ML estimates (not first-principles results).

We ran ML-r2SCAN on the (10-11) surface of SrPt2Zn3 (P6/mmm) and found that its work function is 3.6 eV.
We ran ML-r2SCAN+rVV10 on the Te_Cd–Cd_Te double antisite in Cd2TeSe (No. 8) (charge: 0) and found that its energy to exchange two nearby atoms is 3.8 eV.
We ran ML-HSE06 on amorphous Ga9Ge18Si20Se53 (remark: a learned potential made the glass) and found that its estimated gap without tail states is 2.2 eV.
When As on S's site in Y2S3 (P-1) (in the growth that favours it most) is calculated with ML-r2SCAN with HSE06 band edges (remark: further charges may be stable), the formation energy with Fermi level in mid gap is 1.4 eV.
When a (312)-oriented MgAgAu surface (No. 97) is calculated with ML-r2SCAN, the work function is 4.1 eV.
We ran ML-r2SCAN on a (20-1)-oriented Ra16Sn7GeO32 surface (No. 12) and found that its surface energy is 0.6 J/m².
We ran ML-r2SCAN+rVV10 on the (10-2) surface of CaSnS4 (P21/c) and found that its ionization energy is 5.4 eV.
We ran ML-r2SCAN on a (110)-oriented Hf3Co2Si3 surface (No. 227) and found that its work function is 4.0 eV.